Calculated results with some random noise added

Crystal, Symmetry, System, Method, Migration barrier (within the (0 0 1) plane) [eV]
SiC, P63mc, "vacancy-mediated Te_Si (V_Si partner) in charge state -2, 4H", approximate r2SCAN, 4.35